# Machine-learning estimates for real and hypothetical materials (not first-principles results)

ML-hybrid DFT (HSE06) run on a-Te65Se17Ge15Sb3 (remark: a learned potential made the glass) finished: predicted E_gap (excl. tail states) = 1.4 eV
ML-DFT (r2SCAN) run on tetragonal MgPt15Si8 (I-4m2) finished: shear elastic modulus = 63 GPa
ML-hybrid DFT (HSE06) run on YWSb4C6O6F26 (P1) finished: predicted VBM–CBM gap = 2.2 eV
ML-DFT (r2SCAN) run on orthorhombic Ti5Nb2Rh (001) (Fmm2) finished: Ead of O using r²SCAN = -3.5 eV
ML-DFT (r2SCAN) run on monoclinic Tb2PdAl (P2_1/m) finished: bulk resistivity at room temperature = 74 uOhm cm
ML-r2SCAN+rVV10 run on AuSbCl6 (P-1) finished: CBM effective mass = 1.2 m_e
ML-r2SCAN+rVV10 run on amorphous Zr38Hf32La23Si7 oxide (remark: a learned potential made the glass) finished: formation energy per atom = -3.7 eV/atom
an ML model of a dielectric-dependent hybrid+SOC run on interface of β-Ga2O3 with β-(Al0.125Ga0.875)2O3, (001) orientation, at the in-plane lattice constant of β-Al1.25Ga0.75O3 (remark: this method failed a lab check) finished: CBO (β-Al0.25Ga1.75O3 relative to β-Ga2O3) = 0.2 eV
ML-r2SCAN+rVV10 run on a-SiO2-GeO2-Al2O3 (molar ratio 82.9:13.5:3.6) (remark: a learned potential made the glass) finished: tensile modulus = 65 GPa
an ML model of a learned potential run on a-Ta2O5–Y2O3–La2O3 (47 mol% Ta2O5, 33 mol% Y2O3, 20 mol% La2O3) finished: ρ = 6.1 g/cm3
ML-DFT (r2SCAN) run on monoclinic Al9O12(AsO4) (P2_1) finished: bulk modulus = 183 GPa
ML-r2SCAN with HSE06 band edges run on 6H-SiC (000-1) contacted by V3Pd (remark: this method failed a lab check) finished: φBn = 1.0 eV
ML-DFT (r2SCAN) run on tetragonal Co3Cu8Au (110) (P4/nbm) finished: electron work function = 4.7 eV
ML-DFT (r2SCAN) run on amorphous Fe69Co15B11Ni5 (remark: a learned potential made the glass; the modulus is about 15% above a fully relaxed glass's) finished: tensile modulus = 157 GPa
ML-hybrid DFT (HSE06) run on Sm2ZrO5 (Pnma) (remark: 4f levels left out) finished: predicted VBM–CBM gap = 5.1 eV
ML-r2SCAN+rVV10 run on a-Al0.53Ba0.27Si0.2O0.83N0.43 (remark: a learned potential made the glass) finished: tensile modulus = 96 GPa
ML-DFT (r2SCAN) run on W (Im-3m), dilute Cu solute finished: solution energy relative to the elemental solute = 1.6 eV
ML-r2SCAN+rVV10 with HSE06 band edges run on Co (0001) deposited on orthorhombic perovskite-structured LaInO3 (010) finished: φBn = 1.8 eV
ML-DFT (r2SCAN) run on rhombohedral Cs3Rb4KF8 (R-3m) (remark: without LO-TO splitting) finished: top zone-centre optical mode = 270 cm-1
ML-r2SCAN+rVV10 run on hexagonal Ba7Zn3Ga3Au2 (P-6m2), neutral Ga vacancy defect, Ga-rich limit finished: formation energy E_f = 1.3 eV
ML-r2SCAN with HSE06 band edges run on ZnO (P63mc), Pt on Zn's site, in the growth that favours it most (remark: further charges may be stable) finished: formation energy (EF = Eg/2) = 2.6 eV
ML-HSE06+SOC run on interface of In0.0625Al0.8125Ga0.125As0.3125Sb0.6875 with In0.25Al0.75As0.75Sb0.25, (001) orientation, at the in-plane lattice constant of In0.25Al0.75Sb (remark: this method failed a lab check) finished: VBO (In0.0625Al0.8125Ga0.125As0.3125Sb0.6875 relative to In0.25Al0.75As0.75Sb0.25) = 0.1 eV
ML-DFT (r2SCAN) run on tetragonal Zn5GaTc16Rh8 (103) (I4/mmm) finished: electron work function = 4.5 eV
ML-DFT-PBEsol run on tetragonal LaAu2GaSn (100) (P4/nmm) finished: electron work function = 4.2 eV
ML-HSE06+SOC run on interface of InGaP (31.25% In) with InAlP (87.5% In), (001) orientation, at the in-plane lattice constant of GaAs (remark: this method failed a lab check) finished: CBO (In0.875Al0.125P relative to In0.3125Ga0.6875P) = -0.2 eV
ML-r2SCAN+rVV10 run on Be4PoTe3 (P-43m) finished: shear elastic modulus = 41 GPa
ML-DFT (r2SCAN) run on SiGe (110) contacted by Nb5Si3 finished: interfacial energy σ = 1.4 J m⁻²
ML-HSE06 on a learned potential's paths run on monoclinic Zn2Ta2O7 (C2/c), Zn vacancy diffusion, ion charge: 2, path: the easiest finished: diffusion barrier = 1.0 eV
an ML model of the study of adsorption in HSE06 (starting from r2SCAN's structures) run on orthorhombic Sr3Hf2O7 (010) (Cmcm) finished: E_ads(C) from HSE06 = 4.6 eV
ML-DFT (r2SCAN) run on hexagonal SmPdP (10-12) (P6_3/mmc) finished: electron work function = 3.4 eV
ML-r2SCAN+rVV10 with HSE06 band edges run on monolayer MoSe2 on TiS2 (remark: this method failed a lab check) finished: φBn = 1.7 eV
an ML model of a learned potential run on amorphous Ge14Sb17Se41S28 finished: ρ = 4.0 g/cm3